Estimates for ideal, clean interfaces

| Crystal | Theory | Remark | W_sep [J/m2] |
|---|---|---|---|
| Ir3Si(001) [I4/mcm]/AlGa3N4(010) [Cm] [wurtzite (11-20)] stack | ML-estimated r²SCAN+rVV10 | this method failed a lab check: work of separation | 3.15 |